Estimated by a model fitted to DFT

With ML-r²SCAN+rVV10, we obtain for a film of ScRh₃ (110) [Pm3̄m] on K₂O (110) [Fm3̄m] (remark: this method failed a lab check: work of separation) a work of separation of 1.34 J/m².

Calculations on a film of LiOH (001) [P4/nmm] on MgI₂ (0001) [P3̄m1] with ML-r²SCAN+rVV10 yield a work of separation of 0.17 J/m².

Calculations on a Fe (110) coating on ε-TaN-type TaN (112̄0) with ML-r²SCAN+rVV10 (remark: this method has passed no lab check, and failed one on pairs that react) yield a work of separation of 3.18 J/m².

With ML-r²SCAN+rVV10, we obtain for a film of Ir₂P (110) [Fm3̄m] on NbAs (103) [I4₁md] a work of separation of 2.62 J/m².

Calculations on Pm-3m LiTl(110) on Pnma Ca2Ge(100) with ML-r²SCAN+rVV10 (remark: this method failed a lab check: work of separation) yield a work of separation of 0.86 J/m².

With ML-r²SCAN+rVV10, we obtain for a film of In (001) [I4/mmm] on TbNiSb (110) [F4̄3m] (remark: this method failed a lab check: work of separation) a work of separation of 1.41 J/m².

With ML-r²SCAN+rVV10, we obtain for a film of NbAs (103) [I4₁md] on Ti₃AlN (110) [Pm3̄m] a work of separation of 3.68 J/m².

Calculations on a film of Ta₃N₅ (001) [Cmcm] on Al₆Ge₅ (101̄1) [R3̄c] with ML-r²SCAN+rVV10 yield a work of separation of 1.74 J/m².

With ML-r²SCAN+rVV10, we obtain for a film of CaSe (100) [Fm3̄m] on AlF₃ (112̄0) [R3̄c] a work of separation of 0.63 J/m².

With ML-r²SCAN+rVV10, we obtain for a film of YB₄ (100) [P4/mbm] on Co₂FeAl (111) [Fm3̄m] a work of separation of 3.82 J/m².

Calculations on a film of Ta (100) [Im3̄m] on Mn₂Au (001) [I4/mmm] with ML-r²SCAN+rVV10 yield a work of separation of 4.66 J/m².

With ML-r²SCAN+rVV10, we obtain for Nb(110) on ZrSi2(001) (C49 structure) (remark: this method has passed no lab check, and failed one on pairs that react) a work of separation of 3.58 J/m².

With ML-r²SCAN+rVV10, we obtain for R-3m La2GeI2(0001) on Pnma BaI2(001) a work of separation of 0.16 J/m².

With ML-r²SCAN+rVV10, we obtain for a film of PtGe (001) [Pnma] on Pa (110) [I4/mmm] a work of separation of 3.47 J/m².

Calculations on a film of TiC (100) [Fm3̄m] on CoB (001) [Pnma] with ML-r²SCAN+rVV10 yield a work of separation of 3.43 J/m².

Calculations on a Pd (001) coating on MgF₂ (101) with ML-r²SCAN+rVV10 (remark: this method failed a lab check: a work of adhesion's change between two substrates) yield a work of separation of 0.61 J/m².